Ga2MgY2O7 (Cm, no. 8) by ML-r2SCAN meta-GGA → predicted bandgap energy 3.78 eV